ML estimates for known or invented materials (not first-principles results).

- Mg4Pt5Zn (P4/mmm, no. 123): ML-DFT (r2SCAN) cohesive energy with SOC 4.22 eV/atom